Rough figures, taken from calculations and perturbed at random.

The table lists the approximate r2SCAN+rVV10 with HSE06 band edges electron barrier for cubic YMg (110) on trigonal tellurium (10-10) (remark: this method failed a lab check: a barrier's change between two metals on one substrate) as 0.25 eV.
Within approximate r2SCAN with HSE06 band edges, the electron barrier for a purple plague contact on beryllium telluride (110) (remark: this method failed a lab check: a barrier's change between two contacts on one III–V crystal; this method failed a lab check: a barrier's change between two nitrides or other such compounds on Si or Ge) comes to 1.67 eV.
Entry for hexagonal Ti2AlC (0001) on rhombohedral Ca2Pt3O8 (0001) (remark: this method failed a lab check: a barrier's change between two metals on one substrate): approximate r2SCAN+rVV10 with HSE06 band edges electron barrier = 0.93 eV.
If approximate r2SCAN+rVV10 with HSE06 band edges is used for rhombohedral nickel carbide (01-12) on orthorhombic tin monosulfide (100) (remark: this method failed a lab check: a barrier's change between two metals on one substrate), the resulting electron barrier is 0.50 eV.
Entry for tetragonal tin (101) on rhombohedral sodium azide (01-12) (remark: this method failed a lab check: a barrier's change between two metals on one substrate): approximate r2SCAN+rVV10 with HSE06 band edges electron barrier = 2.8 eV.
For the silver (110)/ML indium monoselenide junction (remark: this method failed a lab check: a barrier's change between two contacts, against spectra), the electron barrier at the approximate r2SCAN+rVV10 with HSE06 band edges level of theory is -0.27 eV.
Using approximate r2SCAN with HSE06 band edges, we find that the electron barrier for a RhSn2 contact on aluminum nitride (0001) (remark: this method failed its lab check) is about 2.23 eV.
The short answer is that the approximate r2SCAN with HSE06 band edges electron barrier for a hafnium contact on diamond (100) (remark: this method failed its lab check) is about 3.62 eV.
[approximate r2SCAN with HSE06 band edges] The electron barrier for an yttrium dicarbide contact on gallium nitride (000-1) (remark: this method failed its lab check) is about 0.4 eV.
For cubic AuZn (110) on trigonal hafnium disulfide (0001) (remark: this method failed a lab check: a barrier's change between two metals on one substrate), the electron barrier at the approximate r2SCAN+rVV10 with HSE06 band edges level of theory is about 0.4 eV.
In approximate r2SCAN+rVV10 with HSE06 band edges, the electron barrier associated with bct indium (110) on cubic indium oxide (100) (remark: this method failed a lab check: a barrier's change between two metals on one substrate) is about 0.1 eV.
The electron barrier that approximate r2SCAN+rVV10 with HSE06 band edges assigns to P6/mmm TaB2(10-11) on P3121 BaZnO2(10-10) (remark: this method failed a lab check: a barrier's change between two metals on one substrate) is about 1.86 eV.
The approximate r2SCAN with HSE06 band edges result for the electron barrier of a zinc contact on aluminum antimonide (001) (remark: this method failed a lab check: a barrier's change between two contacts on one III–V crystal; this method failed a lab check: a barrier's change between two nitrides or other such compounds on Si or Ge) is about 1.0 eV.
Here the electron barrier for Pd(111) on TiO2(001) (anatase structure) is given by approximate r2SCAN+rVV10 with HSE06 band edges as about 0.73 eV.
The approximate r2SCAN+rVV10 with HSE06 band edges number for the electron barrier of cubic erbium antimonide (100) on orthorhombic RbO (001) (remark: this method failed a lab check: a barrier's change between two metals on one substrate; 4f levels left out) is 2.7 eV.
If you need the electron barrier for a HfRh contact on F-terminated diamond (111) (remark: this method failed its lab check), approximate r2SCAN with HSE06 band edges gives about 0.52 eV.
The electron barrier obtained with approximate r2SCAN+rVV10 with HSE06 band edges for the zirconium silicon telluride/ML α-In2Se3 (octahedral indium down) junction (remark: this method failed a lab check: a barrier's change between two contacts, against spectra) is about -0.36 eV.
Going by approximate r2SCAN+rVV10 with HSE06 band edges, the electron barrier for hexagonal YCu5 (0001) on tetragonal InGaAs2 (001) [zincblende (100)] (remark: this method failed a lab check: a barrier's change between two metals on one substrate) should be 0.40 eV.
